Machine-learning estimates:

monoclinic Ca4Sn5Ge2 in P2/m, #10 | ML-r²SCAN | estimated band gap: 0.00 eV
trigonal Ba2YZnGe2 in P3m1, #156 | ML-HSE06 | estimated band gap: 0.00 eV
monoclinic Si8H6AlN3O2 in P21/c, #14 | ML-r2SCAN+rVV10 | formation energy: -0.79 eV per atom
Al0.5Ga0.5As0.125Sb0.875/Si0.875Sn0.125 on In0.4375Ga0.5625P(001) | ML-HSE06+SOC (remark: this method failed a lab check) | hole barrier from the first layer into the second: 0.70 eV